Estimated by a model fitted to DFT

We ran surrogate r²SCAN on Va_Zn-mediated Zr_Zn diffusion in ZnS [F-43m, #216] (zinc-blende, charge state 0) and found that its migration barrier is 1.6 eV. We ran ML-estimated r²SCAN on Hf migration by the interstitial mechanism in BAs [F-43m] (zinc-blende, charge +2) and found that its migration barrier is 2.01 eV. When Ag migration by the interstitial mechanism in Si [Fd-3m] (diamond-cubic, charge +2) is calculated with ML-estimated HSE, the migration barrier is 0.58 eV. We ran ML-predicted r²SCAN on diffusion of interstitial nitrogen in SnO [P4/nmm, #129] (tetragonal, charge state 0) and found that its migration barrier is 1.3 eV. We ran ML-predicted r²SCAN on diffusion of interstitial germanium in Al2O3 [C2/m, #12] (θ-phase, charge state +2) and found that its migration barrier is 0.85 eV. When diffusion of interstitial vanadium in Si3N4 [P6_3/m, #176] (β-phase, charge state +1) is calculated with surrogate r²SCAN, the migration barrier is 0.62 eV. When Va_Ge-mediated Fe_Ge diffusion in Ge [Fd-3m, #227] (diamond-cubic, charge state +2) is calculated with surrogate r²SCAN, the migration barrier is 1.11 eV. When diffusion of interstitial carbon in Cu2O [Pn-3m, #224] (cuprite, charge state +4) is calculated with surrogate r²SCAN, the migration barrier is 1.23 eV. We ran surrogate r²SCAN on diffusion of interstitial magnesium in ZnTe [F-43m, #216] (zinc-blende, charge state +2) and found that its migration barrier is 0.72 eV. We ran ML-estimated r²SCAN on Zr migration by the interstitial mechanism in TiO2 [P42/mnm] (rutile, charge +2) and found that its migration barrier is 1.66 eV. We ran estimated r²SCAN on diffusion of interstitial beryllium in WS2 [P6_3/mmc, #194] (bulk 2H, charge state +2) and found that its migration barrier is 0.6 eV. We ran ML-estimated r²SCAN on Va_C-mediated N_C diffusion in SiC [F-43m, #216] (3C, charge state -2) and found that its migration barrier is 3.68 eV.